Calculated results with some random noise added

4H-SiC, P at a site normally held by C and substitutional Mg on the Si site on neighbouring sites | approximate HSE06 | energy of the 0/-1 transition above the valence band top 1.09 eV
monoclinic HfO2, Sn_Hf-Ti_Hf complex | approximate HSE06 | ε(0/-1) − E_V 4.21 eV
h-BN [P63/mmc], complex of substitutional Be on the B sublattice and Mg substituting for B | approximate HSE06 (remark: Be_B–Mg_B(+2) can rearrange into a lower defect; the host may rearrange around Be_B–Mg_B(+1)) | ε(+2/+1) above the valence band maximum 0.67 eV
β-Si3N4, carbon on the nitrogen site next to magnesium at a silicon site | approximate HSE06 (remark: C_N–Mg_Si can rearrange into a lower defect) | -1/-2 thermodynamic level (from VBM) 2.69 eV
rutile TiO2, Mg_Ti-Nb_Ti complex | approximate HSE06 (remark: sensitive to the host's soft mode; the host may rearrange around Mg_Ti–Nb_Ti(+1)) | E(+1/-1) − E_VBM -0.04 eV
HfZrO4 [Pc], Ta in place of one Hf atom beside Al at a Hf site, an ordered alloy | approximate HSE06 (remark: some electrons of Al_Hf–Ta_Hf(-4) may be the host's own; Al_Hf–Ta_Hf(-4) may not be converged; some electrons of Al_Hf–Ta_Hf(-5) may be the host's own; Al_Hf–Ta_Hf(-5) may not be converged) | -4/-5 charge-state transition energy above the VBM 5.49 eV
ZrSiO4 [I41/amd], P_Si-V_Si complex | approximate HSE06 (remark: P_Si–v_Si(+1) can rearrange into a lower defect; the host may rearrange around P_Si–v_Si(+1); P_Si–v_Si can rearrange into a lower defect) | ε(+1/0) above the valence band maximum 1.34 eV
wurtzite GaN [P63mc], Mn at a site normally held by Ga adjacent to Sn on the Ga sublattice | approximate HSE06 | ε(+1/0) above the valence band maximum 1.68 eV
α-Al2O3, lanthanum on the aluminum site beside a Ca_Al substitution | approximate HSE06 | 0/-1 thermodynamic level (from VBM) 1.92 eV
wurtzite AlN, nearest-neighbor pair of a H_i interstitial and a C_N substitution | approximate HSE06 | transition level for 0/-2 relative to the VBM 4.14 eV
zinc-blende ZnSe [F-43m], N on Se's site next to a vacancy of Zn | approximate HSE06 (remark: N_Se–v_Zn can rearrange into a lower defect) | transition level above valence band (-2/-3) 1.51 eV
tetragonal SrTiO3, O vacancy beside a Fe_Ti substitution | approximate HSE06 (remark: sensitive to the host's soft mode; the perfect host can distort, which the reference lacks) | ε(+1/0) referenced to the valence band edge 2.61 eV
molybdenite (MoS2) [P63/mmc], C occupying one S site and F occupying one S site on neighbouring sites | approximate HSE06 | location of ε(-1/-2) above the valence band edge 1.59 eV
hexagonal La2O3, carbon atom occupying a lanthanum site | approximate HSE06 (remark: a lower state of C_La(+2) may be missing; C_La can rearrange into a lower defect; the host may rearrange around C_La(+3)) | thermodynamic +3/+2 level above the valence band 0.56 eV